Estimates, from a fitted model

For each compound: ML-estimated E_g [eV]; ML-estimated formation enthalpy per atom [eV/at.]; ML-estimated static dielectric constant; ML-estimated highest Γ-point phonon frequency [cm⁻¹]
CsAsPb2S6 = 1.97 -0.49 21 445
Ir5.5Rh0.5In32S21 = 1.41 -0.56 23 315
Ti0.3Hf0.7O2 = 3.64 -3.6 29 814
Eu4Zn6Bi2Cl4O13 = 2.54 -2.3 13 674
NdIr4O12 = 0.45 -1.2 17 784
MgAl2O3F2 = 8.68 -3.6 7.4 812
Bi0.8Gd0.2CuS2 = 0.99 -0.58 27 321
Cs6Tb2Cu9S15 = 1.07 -1.0 10 413